Machine-learning estimates, not calculations

Calculations on Sr on Al's site next to Y on Al's site in wurtzite AlN with ML-predicted HSE06 (remark: shallow levels aren't counted) yield a E(+1/0) − E_VBM of 0.78 eV.

With ML-HSE06, we obtain for the H_i-Na_i pair in zinc-blende SiGe (space group F-43m) (an ordered alloy) (remark: shallow levels aren't counted) a transition level above valence band (+2/0) of 0.03 eV.

With ML-predicted HSE06, we obtain for Mg substituting for Si paired with S substituting for Si in diamond cubic Si (remark: shallow levels aren't counted) a position of the +1/0 level above the VBM of 0.07 eV.

With ML-predicted HSE06, we obtain for one Mn atom in an interstitial position in the first coordination shell of Nb occupying one Hf site in monoclinic HfO2 (space group P21/c) (remark: shallow levels aren't counted) a transition level above valence band (+3/+2) of 2.4 eV.